ML-r2SCAN with HSE06's shift gives a-As13Te28Se34S25 (remark: a learned potential made the glass; this method failed a lab check) a predicted optical band gap (Tauc) of 0.99 eV. ML-r2SCAN with HSE06's shift gives amorphous 63.9GeO2·19B2O3·17Al2O3 (remark: a learned potential made the glass; this method failed a lab check) a predicted optical band gap (Tauc) of 5.05 eV. ML-r2SCAN with HSE06's shift gives a-Sn14Ge86 (remark: a learned potential made the glass; this method failed a lab check) a predicted optical band gap (Tauc) of 0.29 eV. ML-r2SCAN with HSE06's shift gives a-Ge40Te18Se42 (remark: a learned potential made the glass; this method failed a lab check) a predicted optical band gap (Tauc) of 0.88 eV. ML-r2SCAN with HSE06's shift gives a-Fe11Te11Se78 (remark: a learned potential made the glass; this method failed a lab check) a predicted optical band gap (Tauc) of 1.18 eV. ML-r2SCAN with HSE06's shift predicts that a-Y0.53Sc0.43Ti0.04O0.608N0.608 (remark: a learned potential made the glass; this method failed a lab check) has a predicted optical band gap (Tauc) of 3.11 eV. ML-r2SCAN with HSE06's shift gives amorphous La59Ta41 oxide (remark: a learned potential made the glass; this method failed a lab check) a predicted optical band gap (Tauc) of 5.14 eV. ML-r2SCAN with HSE06's shift gives amorphous 77.3SiO2·16.6La2O3·6.1P2O5 (remark: a learned potential made the glass; this method failed a lab check) a predicted optical band gap (Tauc) of 6.65 eV. ML-r2SCAN with HSE06's shift predicts that a-Ge21Sb20Se59 (remark: a learned potential made the glass; this method failed a lab check) has a predicted optical band gap (Tauc) of 1.35 eV. ML-r2SCAN with HSE06's shift gives a-Ge55As20Se25 (remark: a learned potential made the glass; this method failed a lab check) a predicted optical band gap (Tauc) of 0.52 eV. ML-r2SCAN with HSE06's shift predicts that a-As10Sb17Te66Se7 (remark: a learned potential made the glass; this method failed a lab check) has a predicted optical band gap (Tauc) of 0.57 eV. ML-r2SCAN with HSE06's shift gives amorphous Si44As41Se15 (remark: a learned potential made the glass; this method failed a lab check) a predicted optical band gap (Tauc) of 1.38 eV. ML-r2SCAN with HSE06's shift gives amorphous P24Ge10Ga7Se59 (remark: a learned potential made the glass; this method failed a lab check) a predicted optical band gap (Tauc) of 1.66 eV. ML-r2SCAN with HSE06's shift gives amorphous Al52Ba32Zn16 oxide (remark: a learned potential made the glass; this method failed a lab check) a predicted optical band gap (Tauc) of 4.49 eV. ML-r2SCAN with HSE06's shift predicts that amorphous Hf76Al19Se5 oxide (remark: a learned potential made the glass; this method failed a lab check) has a predicted optical band gap (Tauc) of 5.18 eV. ML-r2SCAN with HSE06's shift predicts that a-Ge40Sb16Se44 (remark: a learned potential made the glass; this method failed a lab check) has a predicted optical band gap (Tauc) of 0.66 eV.